InAs/In0.875Al0.125As0.5625P0.4375 on GaSb(001) by ML-HSE06 + spin-orbit coupling → estimated first layer's gap 0.261 eV
Al₀.₂₅Ga₀.₇₅As₀.₃₇₅Sb₀.₆₂₅/InGaAs (In fraction 0.5625) heterostructure on GaP₀.₂₅Sb₀.₇₅(110) by ML-HSE06 + spin-orbit coupling → estimated first layer's gap 0.94 eV
In₀.₂₅Ga₀.₇₅As₀.₁₈₇₅Sb₀.₈₁₂₅/Al₀.₃₁₂₅Ga₀.₆₈₇₅As₀.₀₆₂₅Sb₀.₉₃₇₅ heterostructure on InP₀.₃₁₂₅Sb₀.₆₈₇₅(001) by ML-HSE06 + spin-orbit coupling → estimated first layer's gap 0.141 eV
Hg0.1875Mg0.8125Te/Hg0.5Mg0.5S0.125Se0.125Te0.75 on CdTe(001) by ML-HSE06 + spin-orbit coupling → estimated first layer's gap 2.07 eV